ML estimates for materials that may not exist (not simulated directly).

Q: What does ML-r2SCAN+U give for Ga₂AcLuO₆ in R32, #155?
A: The predicted band gap is 4.23 eV.